Output of a DFT surrogate for real and hypothetical materials

* InAs0.375P0.625/In0.125Ga0.875Sb on Al0.0625Ga0.9375Sb(001): ML-HSE06 with spin–orbit coupling (remark: this method failed a lab check) conduction-band edge of In$_{0.125}$Ga$_{0.875}$Sb above that of InAs$_{0.375}$P$_{0.625}$ 0.52 eV
* BaSn$_{6}$Ag$_{2}$ (space group P4/mmm): ML-r2SCAN shear modulus G 12.3 GPa
* AgScTe$_{2}$ (space group P-4m2): ML-r2SCAN+rVV10 conduction-band effective mass 1.26 mₑ
* LuCr$_{2}$Ge$_{2}$ (space group I4/mmm), (001) slab: ML-RPBE ΔE_S (RPBE) -2.35 eV
* bilayer TeBi$_{2}$Se$_{4}$: ML-r2SCAN+rVV10 (remark: this method failed a lab check) work of separation 0.312 J/m^2
* platinum(001)/sodium tantalate (001): ML-r2SCAN+rVV10 (remark: this method failed a lab check) work of separation 1.17 J/m^2
* Mg$_{2}$RhPt (space group I4/mmm), (001) slab: ML-r2SCAN work function 3.96 eV
* Fe$_{2}$VS$_{4}$ (space group P-1), (01-1) slab: ML-r2SCAN work function 5.37 eV
* NaSc2AsS2 (space group R-3m), (0001) surface, from the bulk band edges: ML-HSE06 E$_{vac}$ − E$_{VBM}$ 2.04 eV
* lutetium tantalate (space group P2$_{1}$/c), (031) slab: ML-r2SCAN E$_{vac}$ − E$_{VBM}$ 7.10 eV
* Ga$_{2}$SiS (space group I-42d), (110) slab, from the bulk band edges: ML-r2SCAN E$_{vac}$ − E$_{VBM}$ 5.38 eV
* Zr$_{10}$In$_{2}$Cu$_{3}$Pd$_{45}$ (space group P-3m1): ML-r2SCAN B$_{0}$ 179 GPa
* ZnGa$_{2}$SiP$_{4}$ (space group I-4): ML-r2SCAN clamped-ion permittivity ε$_{∞}$ computed with the r2SCAN functional 9.5
* Cu3TaTe2S2 (space group Cmm2), neutral Cu vacancy, Cu-rich: ML-r2SCAN+rVV10 E$_{f}$ 0.87 eV
* amorphous SiO$_{2}$-TiO$_{2}$-MgO (29 mol% TiO$_{2}$ and 23 mol% MgO, balance SiO$_{2}$): ML-r2SCAN+rVV10 (remark: a learned potential made the glass) dens. 2.91 g/cm³
* a-Si$_{0.7}$Sr$_{0.3}$O$_{1.7}$ deposited on indium arsenide: ML-r2SCAN with hybrid band edges (remark: a learned potential made the glass; this method failed a lab check) CBO (Si$_{0.7}$Sr$_{0.3}$O$_{1.7}$ relative to InAs) 4.27 eV
* amorphous Zr$_{0.6}$Ta$_{0.4}$: ML-r2SCAN (remark: a learned potential made the glass) dens. 9.92 g/cm³
* interface of In$_{x}$Ga$_{1-x}$Sb (x = 0.375) with zinc telluride on a (001) GaSb substrate: ML-HSE06 with spin–orbit coupling (remark: this method failed a lab check) valence-band edge of In$_{0.375}$Ga$_{0.625}$Sb above that of ZnTe 0.84 eV
* SrPa$_{2}$O$_{6}$ (space group Immm), (031) slab: ML-r2SCAN E$_{vac}$ − E$_{VBM}$ 6.29 eV
* Si0.6875Ge0.1875Sn0.125/GaAs0.3125P0.6875 on Si0.40625Ge0.59375(001): ML-HSE06 with spin–orbit coupling (remark: this method failed a lab check) valence-band edge of Si$_{0.6875}$Ge$_{0.1875}$Sn$_{0.125}$ above that of GaAs$_{0.3125}$P$_{0.6875}$ 0.46 eV
* Fm-3m magnesium oxide (100) on R-3m RbYS$_{2}$(11-20): ML-r2SCAN+rVV10 with HSE06 band edges valence-band edge of MgO above that of RbYS$_{2}$ -1.18 eV
* Mg$_{2}$CdSb$_{2}$ (space group P4$_{2}$/nmc), Mg hopping between interstitial positions, ion charge: 3, path: the easiest: ML-r2SCAN+rVV10 on a learned potential's paths migration barrier 0.60 eV
* C (space group P63/mmc), dilute F solute on C's site: ML-r2SCAN+rVV10 solution energy referenced to the solute's elemental chemical potential 4.60 eV
* Pd$_{3}$S$_{2}$ (space group Cmcm): ML-r2SCAN+rVV10 formation energy -0.31 eV atom⁻¹